# Estimates from a network trained on simulations for materials that may not exist (not simulated directly)

When orthorhombic V4Nd2SrBa2O14 (Immm) is calculated with ML-r2SCAN+U (remark: 4f moments left out), the largest on-site spin moment (sphere-integrated) is 0.82 Bohr magnetons. When a-GeSbTeSe (atomic ratio Ge:Sb:Te:Se = 20:23:17:40) is calculated with ML-r2SCAN+rVV10 (remark: a learned potential made the glass), the bond length (mean) is 2.617 Å. When tetragonal Al3VPt4Th2 (P-4m2) is calculated with ML-r2SCAN, the ΔEf with SOC is -1.05 eV/atom. When tetragonal Cu2CoFe2GaSr6N6 (P42/mnm) is calculated with ML-HSE06, the estimated Eg (direct) is 1.03 eV. When monoclinic Se2NiPtO6 (P21/c) (at T = 300 K) is calculated with ML-r2SCAN+U, the upper cut-off frequency enclosing 50% of the integrated spectral thermal conductivity κ(ω) is 49.1 cm^-1. We ran ML-r2SCAN on orthorhombic CoBaF3 (Cmcm) and found that its characteristic Debye temperature Θ is 310 K. We ran ML-r2SCAN+U on rhombohedral MoMn2MgO6 (R3) and found that its in-plane (ab) hole effective mass is 3.7 m0. When monoclinic YRa2S3 (C2/m) is calculated with ML-r2SCAN+rVV10, the width of the hyperbolic region is 0.000 eV. We ran ML-r2SCAN and HSE06 on orthorhombic CuBaTe2O7 (Ama2) and found that its largest squared electromechanical coupling factor for thickness-shear vibration is 1.1 %. We ran ML-r2SCAN on hexagonal GaMn3Ti3Ge2 (P-62m) and found that its cell volume per atom is 15.3 Å³ per atom. When monoclinic LaNaK2Br6 (P21/c) is calculated with ML-HSE06, the estimated smallest direct gap including spin–orbit coupling (SOC) is 5.62 eV. When orthorhombic InLa2NaS5 (Cmc21) is calculated with ML-r2SCAN, the estimated Eg (direct) is 2.00 eV.